orthorhombic RbMnCo3PdO10 in Imma / ML-r2SCAN+U / hole DOS effective mass 6.4 m0
rhombohedral Mg2Al2S5 in R3m / ML-r2SCAN+rVV10 / hole DOS effective mass 4.9 m0
rhombohedral YSc3(AsO3)4 in R32 / ML-r2SCAN / hole DOS effective mass 7.6 m0
orthorhombic RbNa2LaIn6I8Cl4 in C222_1 / ML-r2SCAN+rVV10 / hole DOS effective mass 1.06 m0
tetragonal ZnRuSbO6 in P4_2nm / ML-r2SCAN / hole DOS effective mass 7.5 m0
monoclinic ordered PaZn2As1.5P1.5 in Cm / ML-r2SCAN / hole DOS effective mass 1.20 m0
triclinic Pb13K10O4 in P-1 / ML-r2SCAN+rVV10 / hole DOS effective mass 1.86 m0
monoclinic Ca2NbVO6 in P2_1/c / ML-r2SCAN+U / hole DOS effective mass 9.6 m0